At the ML-r²SCAN level, a neutral missing Te atom (v(Te)) in CdCu2SiTe4 (I-42m) (Te-rich) shows an E_f of 2.36 eV. According to ML-r²SCAN, a neutral missing S atom (v(S)) in Al4SiS4 (F-43m) (S-rich) has an E_f of 3.83 eV. At the ML-r²SCAN+U level, a neutral missing O atom (v(O)) in WInO3 (Pn-3) (O-rich) shows an E_f of 4.66 eV. According to ML-r²SCAN, a neutral missing Ag atom (v(Ag)) in BiAgLa4Te2O16 (P2/c) (Ag-rich) has an E_f of 2.57 eV. According to ML-r²SCAN+rVV10, a neutral missing N atom (v(N)) in C10H11Cl2N3Pd (P-1) (N-rich) has an E_f of 1.76 eV. At the ML-r²SCAN level, a neutral Zr vacancy in Zr2N2Se (P-3m1) (Zr-rich) shows an E_f of 9.02 eV. At the ML-r²SCAN level, a neutral missing K atom (v(K)) in IrSr3KO6 (C2/c) (K-rich) shows an E_f of 2.47 eV. According to ML-r²SCAN, a neutral O vacancy in Zn3Ga2O6 (C2) (O-rich) has an E_f of 3.99 eV. At the ML-r²SCAN level, a neutral missing O atom (v(O)) in AlCaO2 (Imma) (O-rich) shows an E_f of 6.38 eV. At the ML-r²SCAN level, a neutral missing H atom (v(H)) in BaBr2·H2O (Pnma) (H-rich) shows an E_f of 2.63 eV. At the ML-r²SCAN+rVV10 level, a neutral missing Bi atom (v(Bi)) in BiBTe3 (P2/m) (Bi-rich) shows an E_f of 1.72 eV. At the ML-HSE06 level, a neutral missing O atom (v(O)) in UCeRb2O6 (Fm-3m) (O-rich) shows an E_f of 4.06 eV. At the ML-r²SCAN+rVV10 level, a neutral missing Ca atom (v(Ca)) in Sn2InCa11Cs10P15 (P2_1/m) (Ca-rich) shows an E_f of 3.81 eV. According to ML-r²SCAN, a neutral missing O atom (v(O)) in Ca2OBr2 (Pnma) (O-rich) has an E_f of 6.10 eV. At the ML-r²SCAN+rVV10 level, a neutral Se vacancy in LaSc3Se3S5 (P21) (Se-rich) shows an E_f of 0.54 eV. According to ML-r²SCAN+rVV10, a neutral missing O atom (v(O)) in ScBa2O3 (Immm) (O-rich) has an E_f of 6.74 eV. According to ML-r²SCAN, a neutral missing O atom (v(O)) in Nb3LaO9 (Pnma) (O-rich) has an E_f of 4.96 eV. At the ML-r²SCAN level, a neutral missing Cu atom (v(Cu)) in MnCd2CuTe4 (I-42m) (Cu-rich) shows an E_f of 0.96 eV. According to ML-r²SCAN, a neutral In vacancy in MnIn (P4/mmm) (In-rich) has an E_f of 1.29 eV. According to ML-r²SCAN, a neutral Ag vacancy in KAg2NbS4 (Ama2) (Ag-rich) has an E_f of 1.22 eV. According to ML-r²SCAN, a neutral missing Cd atom (v(Cd)) in In3Cd3Y2 (Pmmm) (Cd-rich) has an E_f of 0.99 eV. At the ML-HSE06 level, a neutral missing Zn atom (v(Zn)) in Zn2LiNa3Si2S8 (P-4) (Zn-rich) shows an E_f of 3.77 eV. According to ML-r²SCAN, a neutral missing vanadium atom (Va(V)) in GaZnV4C2 (P-6m2) (V-rich) has an E_f of 3.15 eV. At the ML-r²SCAN level, a neutral missing Pd atom (v(Pd)) in Pd2Co9Sb (P-3m1) (Pd-rich) shows an E_f of 1.13 eV. At the ML-r²SCAN level, a neutral missing W atom (v(W)) in WMnO4 (I4_1md) (W-rich) shows an E_f of 6.05 eV. At the ML-PBEsol level, a neutral missing Al atom (v(Al)) in AlPtZr (Amm2) (Al-rich) shows an E_f of 2.68 eV. According to ML-r²SCAN, a neutral missing O atom (Va(O)) in V4RbO10 (C2/m) (O-rich) has an E_f of 2.01 eV. According to ML-r²SCAN, a neutral N vacancy in Nb10N7 (C2/m) (N-rich) has an E_f of 2.21 eV. At the ML-r²SCAN level, a neutral missing La atom (v(La)) in TlIr3Mg2La3 (Amm2) (La-rich) shows an E_f of 3.45 eV. According to ML-r²SCAN+U, a neutral S vacancy in LiCrSiS4 (Imma) (S-rich) has an E_f of 2.74 eV. According to ML-r²SCAN, a neutral missing Pt atom (v(Pt)) in Ag2Pt2Ca5 (P4_2/mnm) (Pt-rich) has an E_f of 2.06 eV. According to ML-r²SCAN, a neutral missing Al atom (v(Al)) in AlSc2C (P6_3/mmc) (Al-rich) has an E_f of 1.33 eV.